Estimates for ideal, clean interfaces

estimated r2SCAN+rVV10 run on I4/mcm Pt3Ge(211) on R3m NiS(11-20) finished: work of separation = 1.87 J/m²
estimated r2SCAN+rVV10 run on Im-3m Mo(110) on Pna21 ZnSiN2(120) (remark: this method failed a lab check: work of separation) finished: work of separation = 3.32 J/m²
estimated r2SCAN+rVV10 run on P63/mmc Hf2S(0001) on P63/mmc Ru2B3(10-12) finished: work of separation = 5.02 J/m²
estimated r2SCAN+rVV10 run on hexagonal Ru (0001) on a cubic PdCu3 (100) substrate finished: work of separation = 3.97 J/m²
estimated r2SCAN+rVV10 run on hexagonal AuSn (0001) on a cubic GaSb (111)A substrate (remark: this method failed a lab check: work of separation) finished: work of separation = 1.41 J/m²
estimated r2SCAN+rVV10 run on trigonal Sb2Te (0001) on a cubic LaRu2 (100) substrate finished: work of separation = 2.15 J/m²
estimated r2SCAN+rVV10 run on Cmcm NbB(001) on F-43m ZnS(110) (remark: this method failed a lab check: work of separation) finished: work of separation = 1.73 J/m²
estimated r2SCAN+rVV10 run on fcc Pb (110) on a hexagonal Ru (0001) substrate finished: work of separation = 2.5 J/m²
estimated r2SCAN+rVV10 run on rhombohedral LiPb (10-11) on a cubic ScB12 (110) substrate finished: work of separation = 2.34 J/m²
estimated r2SCAN+rVV10 run on Fm-3m Au(111) on Fm-3m LaS(100) finished: work of separation = 1.92 J/m²
estimated r2SCAN+rVV10 run on tetragonal Sr4As2O (001) on a Ruddlesden-Popper Ba2ZrS4 (001) substrate finished: work of separation = 1.14 J/m²
estimated r2SCAN+rVV10 run on P6222 TaGe2(0001) on P63/mmc V2AlC(0001) finished: work of separation = 5.38 J/m²